Estimates from a network trained on simulations for real and hypothetical materials:

| formula | symmetry | method | estimated electronic band gap [eV] |
|---|---|---|---|
| LiAgAt2 | P3m1 | ML-HSE06 | 2.23 |
| GaIn$_3$Ni$_8$Te$_8$Ti | No. 194 | ML-HSE06 | 0.00 |
| AgCuK$_4$P$_2$ | No. 12 | ML-HSE06 | 1.86 |
| TlAgOsCl6 | P1 | ML-HSE06 | 1.39 |
| HI$_3$Zr | No. 46 | ML-HSE06 | 2.72 |
| CrGaO$_{15}$Os$_3$Ti$_3$ | No. 4 | ML-HSE06 | 1.38 |
| C$_7$H$_6$N$_2$O$_2$S | No. 33 | ML-HSE06 | 3.16 |
| LiPO3NH3 | #173 | ML-HSE06 | 7.50 |
| AgO$_8$Pa$_2$U | No. 22 | ML-HSE06 | 2.61 |
| Si2SeTe2 | Cc | ML-HSE06 | 2.28 |
| AuPtRu | No. 129 | ML-HSE06 | 0.00 |
| CsZr7Te21HS | P21/m | ML-HSE06+D3 | 0.18 |